crystal	functional	remark	electron barrier [eV]
a-Be0.6Tb0.4O1.2/ML MoS2 heterojunction	ML-r2SCAN with hybrid band edges	a learned potential made the glass; this method failed a lab check; 4f levels left out	3.64
a-Ho0.8Sn0.2O1.6/GaN heterojunction	ML-r2SCAN with hybrid band edges	a learned potential made the glass; this method failed a lab check; 4f levels left out	0.54
amorphous B2Hf2O7 on InGaP2	ML-r2SCAN with hybrid band edges	a learned potential made the glass; this method failed a lab check	2.72
a-Ho0.7Hf0.3O1.65/InAlAs2 heterojunction	ML-r2SCAN with hybrid band edges	a learned potential made the glass; this method failed a lab check; 4f levels left out	1.77
a-Sn0.8Ge0.2O1.2/GaSb heterojunction	ML-r2SCAN with hybrid band edges	a learned potential made the glass; this method failed a lab check	0.25
a-Y0.7Si0.3O0.66N0.66/GaN heterojunction	ML-r2SCAN with hybrid band edges	a learned potential made the glass; this method failed a lab check	1.26
a-BLaO3/GaN heterojunction	ML-r2SCAN with hybrid band edges	a learned potential made the glass; this method failed a lab check	2.64
a-Al0.7Si0.3O1.65/3C-SiC heterojunction	ML-r2SCAN with hybrid band edges	a learned potential made the glass; this method failed a lab check	2.76
a-La0.7Si0.3O1.65/ML WSe2 heterojunction	ML-r2SCAN with hybrid band edges	a learned potential made the glass; this method failed a lab check	2.95
a-La0.6Sc0.4O1.5/GaN heterojunction	ML-r2SCAN with hybrid band edges	a learned potential made the glass; this method failed a lab check	1.73
a-Ba0.8Ge0.2O1.2/ML WS2 heterojunction	ML-r2SCAN with hybrid band edges	a learned potential made the glass; this method failed a lab check	2.83
amorphous La0.6Si0.4N1.13 on GaN	ML-r2SCAN with hybrid band edges	a learned potential made the glass; this method failed a lab check	0.77